Estimates for ideal, clean interfaces

compound	functional	remark	separation work [J/m^2]
RuAl(100) deposited on Na₃OCl(100)	ML-predicted r2SCAN+rVV10	this method failed a lab check: work of separation	1.99
Sb₂TeSe₂(0001) deposited on tetragonal HfO₂(101)	ML-predicted r2SCAN+rVV10	-	0.32
TaC(100) deposited on Yb(110)	ML-predicted r2SCAN+rVV10	-	1.74
NiSi(001) deposited on ScN(100)	ML-predicted r2SCAN+rVV10	this method failed a lab check: work of separation	2.09